Estimated by a model fitted to DFT

At the estimated HSE level, an I_O-F_O pair in m-HfO2 shows a binding energy Eb (> 0 is attractive) for neutral pair from neutral constituents of 1.46 eV.